# Properties predicted by machine learning for materials that may not exist (not calculations)

| crystal | space group | method | density [g/cm³] |
|---|---|---|---|
| LaN2H6Se2 | No. 2 | ML-r2SCAN+rVV10 | 3.32 |
| HfGeVO6 | No. 102 | ML-r2SCAN+U | 7.05 |
| ReTaSi4 | No. 123 | ML-r2SCAN | 9.7 |
| Cu2Mg5V2O12 | C2/m | ML-HSE06 | 4.08 |
| Re3K2Se6 | No. 15 | ML-r2SCAN+rVV10 | 6.84 |
| MoSi3Ni3 | No. 59 | ML-r2SCAN | 7.00 |
| In6S5 | No. 12 | ML-r2SCAN+rVV10 | 5.26 |
| hafnium tetrafluoride | No. 14 | ML-r2SCAN | 7.19 |
| Al2CaSi10O24 | No. 66 | ML-r2SCAN | 2.31 |
| ZrPb2O5 | No. 11 | ML-HSEsol | 8.59 |
| La2Mg3S6 | No. 146 | ML-r2SCAN+rVV10 | 3.52 |
| Y12Sr11Cu2 | No. 164 | ML-r2SCAN | 3.53 |
| Pb2Ag37 | No. 147 | ML-r2SCAN | 10.4 |
| Sr3ZrIn6Ni4O21 | P-1 | ML-r2SCAN+U | 6.21 |
| In2Al6Ni | No. 189 | ML-r2SCAN | 4.62 |
| Li2RbSb2 | No. 148 | ML-r2SCAN | 3.82 |